Machine-learning estimates, not calculations

trigonal SrMg2Bi2(0001) with an orthorhombic CrB(021) overlayer by ML-r2SCAN+rVV10 (remark: this method failed a lab check: work of separation) -> interfacial work of separation 2.02 J m-2
tetragonal MnAl(001) with a tetragonal CoPt(101) overlayer by ML-r2SCAN+rVV10 -> interfacial work of separation 4.32 J m-2
I4/mmm TiAl3(001) on Fm-3m PbSe(111) by ML-r2SCAN+rVV10 (remark: this method failed a lab check: work of separation) -> interfacial work of separation 1.48 J m-2
cubic SrPd2(100) with a WC-type ZrTe(11-20) overlayer by ML-r2SCAN+rVV10 -> interfacial work of separation 1.85 J m-2
I4/mmm In(001) on Pm-3m LuPd(100) by ML-r2SCAN+rVV10 -> interfacial work of separation 2.62 J m-2
cubic CuBr(110) with a tetragonal LuPO4(110) overlayer by ML-r2SCAN+rVV10 -> interfacial work of separation 0.17 J m-2
orthorhombic YSi(010) with an α-W(111) overlayer by ML-r2SCAN+rVV10 -> interfacial work of separation 3.57 J m-2
Nb(110) on CaMoO4(001) (scheelite structure) by ML-r2SCAN+rVV10 (remark: this method failed a lab check: a work of adhesion's change between two substrates) -> interfacial work of separation 2.02 J m-2